Estimated by a model fitted to DFT

| crystal | system | functional | remark | result |
|---|---|---|---|---|
| fluorite CaF2 | Te_F-N_i pair | estimated HSE06 | shallow levels aren't counted | +2/+1 level, VBM-referenced 3.23 eV |
| wurtzite AlN | complex of In at a site normally held by Al and one Sn atom in place of a host Al atom at nearest-neighbour separation | estimated HSE06 | shallow levels aren't counted | +1/-1 charge-state transition energy above the VBM 4.44 eV |